crystal	symmetry	theory	remark	estimated E_gap [eV]
RaHf4(PO4)6	R-3, rhombohedral	ML-r2SCAN meta-GGA	-	5.9
Sr3Au2Sn4	C2/m, monoclinic	ML-r2SCAN meta-GGA	-	0.0
Zn2Co3Ge2Te2O16	C2/m, monoclinic	ML-r²SCAN+U	-	1.8
Y5Al3ClO14	P-1, triclinic	ML-r2SCAN meta-GGA	-	1.0
Ca2LaCu12O9	I4/mmm, tetragonal	ML-r²SCAN0	-	1.2
C14H12ZnN4O2	C2/c, monoclinic	ML-r²SCAN+rVV10	-	3.4
Pt2In6Sn	P-1, triclinic	ML-r2SCAN meta-GGA	-	0.0
Tb10PaSi3C6	Pm-3m	ML-r2SCAN meta-GGA	4f levels left out	0.0